A fitted model's guesses

ML-r2SCAN run on Sc2Hg3C3 (P63/mmc, No. 194) finished: ΔE_f = -0.3 eV atom⁻¹
ML-r2SCAN run on Zr7Ta4Co14Ru (P4/nmm, No. 129) finished: ΔE_f = -0.3 eV atom⁻¹